All values below are estimates from a machine-learned model of what the named method would give, not calculations or measurements. Some random noise has been added.

If estimated hybrid DFT (HSE06) is used for the Be$_{\mathrm{Ge}}$-Pd$_{\mathrm{i}}$ complex in α-Ge, the resulting association energy (positive = bound) for neutral defects is 1.43 eV.
For a system consisting of the defect in Si made by adding interstitial sulfur to a monovacancy with three Sn substituted in its first shell, the estimated hybrid DFT (HSE06) incremental binding energy (separate cluster and interstitial minus the combined complex, all neutral) is 3.5 eV.
We consider carbon at a site normally held by Ge located at the Ge(111)/Zr2Si (relaxed from COD 2310931) boundary (remark: an idealized interface), for which the estimated DFT (r2SCAN) interfacial dopant segregation energy is -1.53 eV.
For a layer of Au(001) on a substrate of V-terminated VB2(0001) with aluminum at a dose of 6.5e14 cm^-2 sandwiched between them (remark: not checked against measurements), estimated DFT (r2SCAN) gives the interfacial work of separation (both surfaces relaxed, impurity retained by the one that binds it more strongly) as 3.5 J m-2.
As for zinc blende-structured SiC(110) coated with Cd(0001), with 0.25 ML of sulfur at the boundary (remark: this method failed its lab check), the relaxed interfacial work of separation with estimated r2SCAN+rVV10 comes out at 1.3 J m-2.
Question: For the complex formed by a vanadium substitutional on Si and a Mn substitutional on Si in zinc-blende SiGe (an ordered alloy), what is the binding energy (positive if they attract) (between neutral defects) in estimated hybrid DFT (HSE06)? Answer: 1.01 eV.
For an extra copper atom between lattice sites at the interface of Ir on Si(001) (remark: an idealized interface), estimated DFT (r2SCAN) gives the minimum segregation energy (interface minus semiconductor interior, at the most favourable site) as -1.9 eV.
Based on estimated DFT (r2SCAN), the separation energy per unit area (after relaxation, impurity kept on the side that minimizes the energy) for Sc(0001) in contact with Si2N2O(110) across an interface containing nitrogen at a dose of 1.4e15 cm^-2 (remark: not checked against measurements) is estimated at 1.5 J m-2.
In the case of bismuth occupying one Si site where WGe2 (MoSi2 type) meets Si(111) (remark: an idealized interface), the best-site segregation energy (interface minus semiconductor interior) from estimated DFT (r2SCAN) is -1.3 eV.
The film-substrate work of separation (including relaxation, with the impurity remaining on the surface where it is more stable) for the interface between Pd(001) and polar orthorhombic hafnia-structured ZrO2(110) containing 0.19 ML of zirconium (remark: not checked against measurements), according to estimated DFT (r2SCAN), is about 1.7 J m-2.
According to estimated DFT (r2SCAN), the relaxed work of adhesion for a film of Pd(001) on SrMoO3(110) with boron at a dose of 5.6e14 cm^-2 at the interface (remark: not checked against measurements) equals 1.3 J m-2.
We report the estimated hybrid DFT (HSE06) binding energy Eb (energy released on pairing) for neutral defects for a substitutional Mg impurity neighboring interstitial Al in diamond-cubic Ge (No. 227) as 2.49 eV.
The estimated DFT (r2SCAN) best-site segregation energy for LaSe on SiGe(001) with an interstitial vanadium atom at the interface (remark: an idealized interface) is -1.8 eV.
Within estimated DFT (r2SCAN), the segregation energy per atom (most stable interface position minus a position inside the semiconductor) for an interstitial chlorine atom at an interface site in the Ir/Si(001) stack (remark: an idealized interface) comes to about -3.8 eV.
Density functional theory with estimated DFT (r2SCAN) puts the relaxed interfacial work of separation for Ni(001)/SrF2(111) with manganese at a dose of 1.3e15 cm^-2 between film and substrate (remark: not checked against measurements) at 0.58 J m-2.
For a single Bi3CV defect in diamond cubic silicon (Fd-3m) (remark: all defects neutral), the estimated hybrid DFT (HSE06) total vacancy-dopant binding energy is 5.8 eV.
